Approximate values from a learned model for possibly hypothetical materials.

With ML-r²SCAN with HSE06 band edges, we obtain for a NbO/InAs(100) Schottky contact (remark: this method failed a lab check) an n-type Schottky barrier height of -0.38 eV.
Calculations on an Au5Sn/CdSe(0001) Schottky contact with ML-r²SCAN with HSE06 band edges (remark: this method failed a lab check) yield an n-type Schottky barrier height of 0.12 eV.